Within ML-r2SCAN+rVV10, KLiUSe3 (space group Cmcm, no. 63) is found to have a hole mass of 5.7 mₑ.
Within ML-r2SCAN+U, averaged at 300 K, KMgV2PO8 (space group P21/m) is found to have an average hole effective mass of 14.3 mₑ.
K4BN2Cl (space group Cmm2) was studied in ML-r2SCAN+rVV10, where its hole mass equals 6.0 mₑ.
Within ML-r2SCAN, KBe(BH4)Cl2 (space group P2_1/m, no. 11) is found to have a hole mass of 4.7 mₑ.
Mn4Si9W3O16 (space group R3m, no. 160) was studied in ML-r2SCAN+U, where its hole mass equals 5.3 mₑ.
Within ML-r2SCAN+rVV10, Rb6Lu3Sc2BS12 (space group F222, no. 22) is found to have a hole mass of 1.32 mₑ.
Be4NiO5 (space group Pmn21) was studied in ML-r2SCAN, where its hole mass equals 5.3 mₑ.
RbSmP4O12 (space group C2/c, no. 15) was studied in ML-r2SCAN, where its hole mass equals 15.5 mₑ.
C7H9LiO9S (space group P-1, no. 2) was studied in ML-r2SCAN+rVV10, where its hole mass equals 8.4 mₑ.
Within ML-r2SCAN+rVV10, AgTcF5 (space group P-1, no. 2) is found to have a hole mass of 6.1 mₑ.
Al3BH7N7O4 (space group P-1, no. 2) was studied in ML-r2SCAN+rVV10, where its hole mass equals 4.6 mₑ.
KNa4TlSb2F12 (space group R3, no. 146) was studied in ML-r2SCAN, where its hole mass equals 7.8 mₑ.